A fitted model's guesses (not first-principles results).

Formula	Symmetry	System	Functional	Remark	Result
Sr₄GaBi₄	C2, No. 5	(001) facet	ML-DFT (r2SCAN)	-	work function 3.35 eV
La5PbSi	P4/mmm	-	ML-PBEsol + SOC	-	phonon-limited resistivity at 300 K 113 μΩ cm
PuO	Fm3̄m, No. 225	-	ML-r2SCAN+rVV10	-	bulk modulus 137 GPa
amorphous yttrium-antimony-sulfur (16 at.% Y, 28 at.% Sb and 56 at.% S)	-	-	ML-r2SCAN+rVV10	a learned potential made the glass	formation energy -0.78 eV/atom